Estimates for ideal, clean interfaces

Crystal; Functional; Remark; Interfacial work of separation [J/m^2]
cubic NaBr(110)/c-BN(110) interface; ML-predicted r²SCAN+rVV10; -; 0.3
cubic TiN(100)/tetragonal Cu2ZnSiTe4(103) interface; ML-predicted r²SCAN+rVV10; this method failed a lab check: work of separation; 0.8
P6/mmm AlB2(0001) on 4H SiC(10-10); ML-predicted r²SCAN+rVV10; this method failed a lab check: work of separation; 3.1
rhombohedral Pt2Te3(0001)/tetragonal CuAu(001) interface; ML-predicted r²SCAN+rVV10; -; 1.6
P63/m Nb3Se4(11-20) on P-3m1 NiTe2(0001); ML-predicted r²SCAN+rVV10; -; 0.3
Pnma SrSnO3(001) on P-4m2 Si3Ge(112) [diamond structure (110)]; ML-predicted r²SCAN+rVV10; -; 2.6
B2 HoRh(110)/orthorhombic Sr2SnS4(100) interface; ML-predicted r²SCAN+rVV10; this method failed a lab check: work of separation; 1.5
fcc Ag(100)/hexagonal Sc5Ge3(10-10) interface; ML-predicted r²SCAN+rVV10; -; 2.3
C15 NdPt2(110)/cubic LaCd(110) interface; ML-predicted r²SCAN+rVV10; -; 2.9
Im-3m Cs(100) on P3121 IrGe4(10-11); ML-predicted r²SCAN+rVV10; -; 1.3
fcc Pt(100)/pyrochlore Gd2Ti2O7(100) interface; ML-predicted r²SCAN+rVV10; this method failed a lab check: work of separation; 1.3
cubic LaPb3(110)/bcc Na(110) interface; ML-predicted r²SCAN+rVV10; -; 1
Pnma Co2Si(101) on P3121 Se(10-10); ML-predicted r²SCAN+rVV10; this method failed a lab check: work of separation; 2.5
B20 PdGa(100)/orthorhombic Ca2Ge(001) interface; ML-predicted r²SCAN+rVV10; this method failed a lab check: work of separation; 1.8
orthorhombic Y3Ge5(001)/CsCl-type TmTl(110) interface; ML-predicted r²SCAN+rVV10; -; 1.8
orthorhombic Ta5B6(010)/tetragonal PtS(101) interface; ML-predicted r²SCAN+rVV10; this method failed a lab check: work of separation; 2.5
tetragonal CdAs2(100)/hexagonal LaBr3(10-10) interface; ML-predicted r²SCAN+rVV10; -; 0.6
tetragonal CuAl2(110)/monoclinic As2Te3(001) interface; ML-predicted r²SCAN+rVV10; this method failed a lab check: work of separation; 0.9
cubic CsPbCl3(110)/cubic Rb2S(110) interface; ML-predicted r²SCAN+rVV10; -; 0.7
hexagonal TaS2(0001)/cubic BaO(100) interface; ML-predicted r²SCAN+rVV10; this method failed a lab check: work of separation; 0.7
I41/amd CaCrO4(101) on Fm-3m MgS(100); ML-predicted r²SCAN+rVV10; -; 0.6
C15 ScNi2(111)/cubic YPd3(110) interface; ML-predicted r²SCAN+rVV10; -; 4
cubic Ni3Ge(111)/hexagonal Pr(0001) interface; ML-predicted r²SCAN+rVV10; -; 3
cubic ScB12(110)/orthorhombic CsS(101) interface; ML-predicted r²SCAN+rVV10; this method failed a lab check: work of separation; 1